Compound & Space group & Functional & Permittivity at 633 nm (ε2) \\
\hline
HgSn3SbTe & P21/m & ML-r2SCAN+rVV10 & 32.0 \\